Output of a DFT surrogate.

When an isolated As impurity in alpha-Al is calculated with ML-r2SCAN, the ΔH_sol (elemental solute reference) is 0.8 eV.